Estimates, from a fitted model

Each compound, then its ML-estimated characteristic Debye temperature [K]
CsYTe2S6: 183
Mo2O7: 365
SrNiIn3: 225
Li2SiPt3: 271
Al2Au3K3 (R-3m): 165
CoMn3N: 473
EuMo6S7.75Te0.25: 285
Ca2Cs2C3N2O6: 277
AlCo3: 418
Al1.67Co0.33: 516
RhCr3: 461
W5GeRu2: 329
CaAlHo: 257
V3.3Ga0.7: 438
SnFe16La2: 338
Pt0.66Ir0.34 (Fm-3m): 300
Al0.9Ge0.1: 397
LaAu4Zn2: 186
AlS2: 391
Ca0.92Co4Sb6.65Sn5.35: 288
TiVHfZrGe: 288
La2Rh15Te15 (Pm-3m): 252
ErGe3Au: 241
GdPt0.24Pd0.76P: 270